Estimates, from a fitted model

For each compound: ML-estimated volume per atom V₀ [Å³]; ML-estimated bulk modulus [GPa]; ML-estimated shear modulus μ [GPa]
Eu5In4Te4S7 | 28 40.2 19.2
Ho6As2P2Cl8O7 | 19.0 63 28.8
cesium hafnium silver telluride Cs2HfAg2Te4 | 36 17.9 9.8
TmGa3Os | 17.1 130 63
HCuN | 10.4 40.8 20.6
Zn3TiMo2O11 | 13.6 82 33.1
RbBC4BrF9 | 15.5 9.5 4.46
Lu(TeO3)As | 17.4 71 29.3
Cs2TiIn2Cr2O10 | 15.3 85 39.3
Sr2GaPd2 | 24 59 23.4
BTeH7C4S2Cl2 | 14.8 10.7 5.5
hexagonal LaSiO3I (P-62c, No. 190) | 18.7 62 30.5
C3O4 | 12.2 12.0 6.8
Sr6V4Se11O5 | 22 41.2 16.7
Cu2GeSe2.13S0.87 | 21 70 26.3
samarium indium tungsten oxide Sm2In2WO9 | 13.0 160 67
Rb2BaSnO4 | 19.6 54 24.4
CaCu3H6Cl2O6 | 11.0 47.9 22.5
rhombohedral TeFeBr6 (R-3, No. 148) | 32 12.6 7.2
Gd3S4O12F | 14.4 59 28.0
C5H9As2O6NS | 10.9 13.8 7.1
PtTe4Au | 26 53 26.6
PS24I3 | 28 10.6 5.8
Ga3Sb5Br12 | 34 14.7 7.5
BaAlH5 | 12.1 35.4 25.8
GaH9C4I5N | 19.4 9.8 4.79
BaNaAsS3 | 26 26.9 14.6
BaGe2PbO6 | 15.8 66 34.3
manganese silicide MnSi5 | 13.9 136 111
manganese thallium cobalt fluoride MnTlCoF6 | 14.3 44.6 20.6
cesium thallium platinum oxide Cs2Tl6PtO6 | 23 27.8 12.4
BeCd3H3Br3O4 | 15.7 39.6 16.7